# Neural-network predictions for real and hypothetical materials (not calculations)

A Si substitutional on N (Si_N) in Ba3WN4 (Pbca) was studied in an ML model of the study of a defect (r²SCAN, against HSE06's band edges) (remark: further charges may be stable), where its defect's formation energy in mid-gap, under the growth that favours it equals 3.26 eV.
Within ML-r²SCAN+rVV10 with HSE06 band edges, Sb on Te's site in Li2CdSiTe2Se2 (Fmm2) (in the growth that favours it most) (remark: further charges may be stable) is found to have a formation energy with Fermi level in mid gap of 1.15 eV.
An O self-interstitial (O_i) in LaAlO3 (R-3c) (optimal growth conditions for forming the defect) was studied in ML-r²SCAN with HSE06 band edges (remark: further charges may be stable), where its formation energy with Fermi level in mid gap equals 3.67 eV.
An Ag substitutional on Se (Ag_Se) in SrSe (Fm-3m) (optimal growth conditions for forming the defect) was studied in ML-r²SCAN+rVV10 with HSE06 band edges (remark: further charges may be stable), where its formation energy with Fermi level in mid gap equals 1.66 eV.
Within ML-r²SCAN+rVV10 with HSE06 band edges, an Y substitutional on Cd (Y_Cd) in CdIn4As4S (R3m) (optimal growth conditions for forming the defect) (remark: further charges may be stable) is found to have a formation energy with Fermi level in mid gap of 1.05 eV.
Within ML-r²SCAN+rVV10 with HSE06 band edges, a F substitutional on O (F_O) in smirnite (Bi2O2(TeO3)) (optimal growth conditions for forming the defect) (remark: further charges may be stable) is found to have a formation energy with Fermi level in mid gap of -0.25 eV.
Within ML-r²SCAN with HSE06 band edges, a F substitutional on O (F_O) in YZnAsO (P4/nmm) (optimal growth conditions for forming the defect) (remark: further charges may be stable) is found to have a formation energy with Fermi level in mid gap of 0.45 eV.
Within ML-r²SCAN with HSE06 band edges, an As antisite on the S site (As_S) in Au3AsS3 (R3c) (optimal growth conditions for forming the defect) (remark: further charges may be stable) is found to have a formation energy with Fermi level in mid gap of 0.76 eV.
A Sn substitutional on Te (Sn_Te) in MgZnTe2 (P-4m2) was studied in an ML model of the study of a defect (r²SCAN+rVV10, against HSE06's band edges, with one trapped carrier's self-interaction removed) (remark: further charges may be stable), where its defect's formation energy in mid-gap, under the growth that favours it equals 2.29 eV.
I on Se's site in Cs4TeSe3O14 (C2/m) (in the growth that favours it most) was studied in ML-r²SCAN with HSE06 band edges (remark: further charges may be stable), where its formation energy with Fermi level in mid gap equals 1.04 eV.
Within ML-r²SCAN with HSE06 band edges, a Si antisite on the Se site (Si_Se) in Cd2Si3Se7S (P1) (optimal growth conditions for forming the defect) (remark: further charges may be stable) is found to have a formation energy with Fermi level in mid gap of 2.58 eV.
Within ML-r²SCAN+rVV10 with HSE06 band edges, a Ga antisite on the S site (Ga_S) in Sc3GaS6 (Cmc2_1) (optimal growth conditions for forming the defect) (remark: further charges may be stable) is found to have a formation energy with Fermi level in mid gap of 2.94 eV.
A Se substitutional on Y (Se_Y) in Y2Zr2O7 (P-1) (optimal growth conditions for forming the defect) was studied in ML-r²SCAN with HSE06 band edges (remark: further charges may be stable), where its formation energy with Fermi level in mid gap equals 2.21 eV.
A Cr substitutional on Sn (Cr_Sn) in AgCuZnSnTe4 (I-4) (optimal growth conditions for forming the defect) was studied in ML-r²SCAN+rVV10 with HSE06 band edges (remark: further charges may be stable), where its formation energy with Fermi level in mid gap equals 1.22 eV.
An interstitial Ni atom (Ni_i) in HfTiO4 (Pca2_1) was studied in an ML model of the study of a defect (r²SCAN, against HSE06's band edges, with one trapped carrier's self-interaction removed) (remark: further charges may be stable), where its defect's formation energy in mid-gap, under the growth that favours it equals 0.51 eV.
Within ML-r²SCAN+rVV10 with HSE06 band edges, a Te vacancy (V_Te) in ZnBe3Te4 (R3m) (optimal growth conditions for forming the defect) (remark: further charges may be stable) is found to have a formation energy with Fermi level in mid gap of 2.21 eV.
Within ML-r²SCAN+rVV10 with HSE06 band edges, a N substitutional on O (N_O) in Sb2OS2 (P-1) (optimal growth conditions for forming the defect) (remark: further charges may be stable) is found to have a formation energy with Fermi level in mid gap of 2.52 eV.
Within ML-r²SCAN with HSE06 band edges, a N substitutional on S (N_S) in β-In2S3 (optimal growth conditions for forming the defect) (remark: further charges may be stable) is found to have a formation energy with Fermi level in mid gap of 2.74 eV.
A N substitutional on O (N_O) in Mg2ZnO3 (Cmc2_1) (optimal growth conditions for forming the defect) was studied in ML-r²SCAN with HSE06 band edges (remark: further charges may be stable), where its formation energy with Fermi level in mid gap equals 3.07 eV.
Within ML-r²SCAN with HSE06 band edges, Ho on Sr's site in SrCuSeF (P4/nmm) (in the growth that favours it most) (remark: further charges may be stable) is found to have a formation energy with Fermi level in mid gap of 1.75 eV.
Mg on Sn's site in Ag2MgSnSe4 (Pmn21) (in the growth that favours it most) was studied in ML-r²SCAN+rVV10 with HSE06 band edges (remark: further charges may be stable), where its formation energy with Fermi level in mid gap equals 1.52 eV.
A Br substitutional on O (Br_O) in monoclinic Ba2MgSi2O7 (optimal growth conditions for forming the defect) was studied in ML-r²SCAN with HSE06 band edges (remark: further charges may be stable), where its formation energy with Fermi level in mid gap equals 1.71 eV.
A K substitutional on Ra (K_Ra) in RaBa4O5 (P6_3/mmc) (optimal growth conditions for forming the defect) was studied in ML-r²SCAN with HSE06 band edges (remark: further charges may be stable), where its formation energy with Fermi level in mid gap equals -0.79 eV.
An O self-interstitial (O_i) in RbTaMoO6 (Imma) (optimal growth conditions for forming the defect) was studied in ML-r²SCAN with HSE06 band edges (remark: further charges may be stable), where its formation energy with Fermi level in mid gap equals 2.11 eV.